| Crystal | Space group | Method | Estimated band gap [eV] |
|---|---|---|---|
| As<sub>40</sub>Be<sub>9</sub>Ga<sub>22</sub>Si<sub>9</sub> | P2 | ML-HSE06 | 1.6 |
| CrOSn | P4/nmm | ML-HSE06 | 0.0 |
| Tl4Mg3F10 | I4/mmm | ML-HSE06 | 5.0 |
| Tl2CoS2 | I4/mmm | ML-HSE06 | 1.1 |
| As<sub>3</sub>KO<sub>12</sub>Pb<sub>4</sub> | P6<sub>3</sub> | ML-HSE06 | 4.7 |
| Na2SbS3 | P21/c | ML-HSE06 | 2.4 |
| Ge<sub>7</sub>InN<sub>16</sub>TlZn<sub>7</sub> | P1 | ML-HSE06 | 2.4 |
| Au<sub>3</sub>TaTe<sub>4</sub> | P-43m | ML-HSE06 | 1.6 |
| Ba2BiBeS5 | Cmc21 | ML-HSE06 | 0.0 |
| TeTh | Fm-3m | ML-HSE06 | 0.0 |
| H<sub>2</sub>I<sub>3</sub>Na | P-31c | ML-HSE06 | 4.4 |
| SSe<sub>4</sub>Sn<sub>5</sub> | R3m | ML-HSE06 | 0.1 |